These calculated values have been blurred a little, so none is exact

Task: estimate the approximate HSE06 result for boron in place of one gallium atom paired with carbon at a gallium site in wurtzite GaN.
Answer: charge-neutral pair binding energy 0.52 eV

Q: What does approximate HSE06 give for the Sn_Si substitutional defect in the first coordination shell of the V_Si defect in diamond cubic Si?
A: The thermodynamic -1/-2 level above the valence band is 0.91 eV.

Task: estimate the approximate r2SCAN result for K in interstitial configuration, q = +1 in 4H-SiC (remark: r2SCAN's barrier changed by -0.42 eV from the smaller supercell to the larger, so it may not be converged in the cell's size; At the highest saddle the closed shell isn't the lowest electronic state).
Answer: migration barrier (within the (0 0 1) plane) 2.18 eV

Q: What does approximate HSE06 give for a complex of Zr substituting for Hf and interstitial F in monoclinic HfO2 (remark: Zr_Hf–F_i(+1) can rearrange into a lower defect; the host may rearrange around Zr_Hf–F_i(0); Zr_Hf–F_i can rearrange into a lower defect)?
A: The ε(+1/0) above the valence band maximum is 0.48 eV.

Q: What does approximate HSE06 give for the Hf_La-Hf_La pair in hexagonal La2O3 [P-3m1]?
A: The binding energy (attraction positive) for Hf_La(+1) + Hf_La(+1) → Hf_La–Hf_La(+2) is 0.2 eV.

Q: What does approximate HSE06 give for a Mg_Zn substitution paired with a H atom at an interstitial site in crystalline InGaZnO4, with Ga and Zn ordered in rows?
A: The binding energy of the pair in charge state +1 is 0.22 eV.

Task: estimate the approximate HSE06 result for C atom at an interstitial site, q = 0 in Ga2O3 (β-phase).
Answer: kinetic barrier to long-range diffusion (along [0 1 0]) 1.81 eV

Task: estimate the approximate HSE06 result for O on P's site next to S on P's site in zinc-blende InP.
Answer: binding energy with the Fermi level at mid-gap -0.14 eV

Q: What does approximate HSE06 give for Si replacing a Ge atom next to Si replacing a Ge atom in rutile GeO2 [P42/mnm]?
A: The equilibrium binding energy at mid-gap is 0.02 eV.

Task: estimate the approximate HSE06 result for a nearest-neighbor pair of a H atom at an interstitial site and a La_Hf substitution in Hf0.5Zr0.5O2 in hafnia's polar orthorhombic form, with Hf and Zr in alternate (001) planes.
Answer: 0/-2 level, VBM-referenced 3.92 eV

Task: estimate the approximate r2SCAN result for Ga_int^+1 in AlN (wurtzite).
Answer: long-range migration barrier (within the (0 0 1) plane) 0.35 eV

Task: estimate the approximate r2SCAN result for the +2 state of diffusing Ag interstitials in monoclinic ZrO2 (unpaired electrons: 1).
Answer: diffusion barrier (in all three dimensions) 2.58 eV

Q: What does approximate HSE06 give for Al on Si's site next to interstitial H in ZrSiO4 [I41/amd]?
A: The +1/0 level, VBM-referenced is 0.09 eV.

Task: estimate the approximate HSE06 result for a carbon atom occupying a silicon site next to a Na_i interstitial in α-quartz SiO2 (remark: the host may rearrange around C_Si–Na_i(-2); some electrons of C_Si–Na_i(-2) may be the host's own; C_Si–Na_i can rearrange into a lower defect; the host may rearrange around Na_i(-1)).
Answer: energy released by the reaction C_Si(0) + Na_i(-1) + e⁻ → C_Si–Na_i(-2) 2.32 eV

Q: What does approximate r2SCAN give for interstitial Ru atoms with charge +2 in Y2O3 (bixbyite) (remark: At the highest saddle the closed shell isn't the lowest electronic state; If the spin changes on the way, to 2 unpaired electrons, the barrier in r2SCAN could be as low as 3.00 eV; If the spin changes on the way, to 2 unpaired electrons, the barrier in HSE06 could be as low as 3.08 eV; If the spin changes on the way, to 4 unpaired electrons, the barrier in r2SCAN in the smaller cell could be as low as 3.35 eV)?
A: The energy barrier for diffusion (excluding formation) (in all three dimensions) is 3.85 eV.

Task: estimate the approximate r2SCAN result for the 0 state of Ar on interstitial sites in zinc-blende GaP.
Answer: activation energy for migration (in all three dimensions) 0.46 eV